| Formula | Space group | Case | Functional | Remark | Result |
|---|---|---|---|---|---|
| hexagonal CuSiNi2GePt | P-62m, #189 | - | ML-DFT-r2SCAN | - | bulk modulus 189 GPa |
| La3S4/GaN(0001) stack | - | - | ML-r²SCAN with HSE06 band edges | this method failed a lab check | electron barrier 0.1 eV |
| tetragonal NaCu2Sn3 | P4/nmm, #129 | - | ML-r²SCAN+rVV10 | - | shear modulus 20 GPa |
| Os3Hf–ZrO2 interface | - | - | ML-DFT-r2SCAN | a learned potential made the glass; this method failed a lab check | effective work function 4.1 eV |
| cubic TiRh2Zn | Fm-3m, #225 | - | ML-DFT-r2SCAN | - | plasma frequency 2.4 eV |
| monoclinic FeClF6 | P21, #4 | at 300 K | ML-r²SCAN+U | - | isotopically pure lattice thermal conductivity 1.6 W/(m K) |
| Y6GaTe5 | Cmc21 | - | ML-r²SCAN+rVV10 | - | plasma frequency 3.0 eV |
| monoclinic Zr4CN(201) slab | C2/m, #12 | - | ML-RPBE | - | adsorption energy of N by RPBE -2.8 eV |
| A-Nd2O3(0001) covered by trigonal PtS2(0001) | - | - | ML-r²SCAN+rVV10 with HSE06 band edges | 4f levels left out | valence offset (film less substrate) 0.7 eV |
| Na(110) on Ta2Si(101) (CuAl2 structure) | - | - | ML-r²SCAN+rVV10 | this method failed a lab check | work of separation 1.4 J/m² |
| MgV2(BO3)2 | Pnnm | - | ML-r²SCAN+U+rVV10 | - | formation energy -2.6 eV per atom |
| Sn(100)/ZrNCl monolayer contact | - | - | ML-r²SCAN+rVV10 with HSE06 band edges | this method failed a lab check | electron barrier 0.2 eV |
| monoclinic Ca2CoSbO6 | C2/m, #12 | migration of the Ca vacancy, ion charge: 2, path: the easiest | ML-HSE06 on a learned potential's paths | - | migration barrier 2.1 eV |
| monoclinic C14H10IN | Cc, #9 | one iodine and one carbon atom with their lattice sites swapped, charge: 0 | ML-DFT-r2SCAN | - | energy to exchange two nearby atoms 3.7 eV |
| F in the Pt matrix (T = 450 K) | - | - | ML-DFT-r2SCAN | - | free energy of segregation to grain boundaries -0.7 eV |
| orthorhombic Y4SiBr6(100) slab | Pbam, #55 | - | ML-r²SCAN+rVV10 | - | surface energy 0.2 J/m² |
| CaScCu10Pt12 | C2/m | (001) surface | ML-DFT-r2SCAN | - | surface energy 1.4 J/m² |
| orthorhombic TlLiHfTe3 | Pnma, #62 | - | ML-DFT-HSE06 | - | predicted band gap 0.8 eV |
| glassy 58.7Y2O3-24.8Al2O3-16.5SiO2 (mol%) | - | - | ML-DFT-r2SCAN | a learned potential made the glass | predicted gap with tail states 4.2 eV |
| monoclinic CaSiO3 | P21/c, #14 | H interstitial | an ML model of the study of a defect (r²SCAN, against HSE06's band edges) | further charges may be stable | defect's formation energy in mid-gap, under the growth that favours it 1.1 eV |
| orthorhombic ScZn3P3 | Pnma, #62 | - | ML-DFT-r2SCAN | - | mean electron effective mass 0.5 electron masses |
| GaAs with a Ta0.7Sr0.3O2.05 overlayer | - | - | ML-r²SCAN with hybrid band edges | a learned potential made the glass; this method failed a lab check | electron barrier 1.6 eV |
| rhombohedral UCrCd6Se7S3 | R3m, #160 | - | ML-DFT-r2SCAN | - | mean lattice thermal conductivity with one isotope of each element at 300 K by the Boltzmann equation in r2SCAN 2.3 W/(m K) |
| tetragonal NdBi2O4I | P4/mmm, #123 | Nd antisite on the Bi site, in the growth that favours it most | ML-r²SCAN with HSE06 band edges | further charges may be stable | formation energy with Fermi level in mid gap 0.1 eV |
| B10H16CuBrN4S2 | C2/c | - | ML-r²SCAN+rVV10 | - | mean electron effective mass 4 electron masses |
| Ga0.6875In0.3125As–Ga0.125In0.875P heterointerface, (001) orientation, at the in-plane lattice constant of GaAs | - | - | ML-HSE06+SOC | this method failed a lab check | hole barrier from the first layer into the second 0.5 eV |
| melt-quenched amorphous Zr67C33 (ρ = 2.631 g/cm³) | - | - | ML-r²SCAN+rVV10 | a learned potential made the glass | formation energy -0.2 eV/atom |
| Be2IrO4 | I-42d | Be migration by the interstitial mechanism, charge: 3, path: the easiest | ML-HSE06 on a learned potential's paths | - | migration barrier 0.7 eV |
| amorphous Hf57Mg25Si18 oxide | - | - | ML-r²SCAN with HSE06's shift | a learned potential made the glass; this method failed a lab check | predicted Tauc gap 5.8 eV |
| zabuyelite-type Li2CO3(001)–Ca(001) interface | - | - | ML-r²SCAN+rVV10 | this method failed a lab check | work of separation 0.4 J/m² |
| amorphous Ga34Sn32Zn19Si15 oxide | - | - | ML-r²SCAN+rVV10 | a learned potential made the glass | formation energy -2.0 eV/atom |
| rhombohedral Sc3Cu8Ge | R3m, #160 | - | ML-DFT-r2SCAN | - | formation energy -0.3 eV per atom |